# Properties predicted by machine learning (not first-principles results)

ML-HSE06+D3 run on Li3InSI4 [#14] finished: heat of formation = -1.10 eV/atom
ML-PBEsol run on MnLaSe4 [P2/m] finished: heat of formation = -0.90 eV/atom
ML-r2SCAN run on PbBiO2F [#107] finished: heat of formation = -1.65 eV/atom
ML-r2SCAN run on AgIn(SeO3)2 [#62] finished: heat of formation = -1.01 eV/atom
ML-r²SCAN+U run on Sr2Cu(HMoO3)2(MoO3)2 [P-1] finished: heat of formation = -2.09 eV/atom
ML-HSE06 run on N53O [#160] finished: heat of formation = 0.26 eV/atom
ML-r2SCAN run on WRe3Co [#38] finished: heat of formation = 0.06 eV/atom
ML-HSE06+D3 run on ordered Si0.5Sn0.5Se2 [#186] finished: heat of formation = -0.34 eV/atom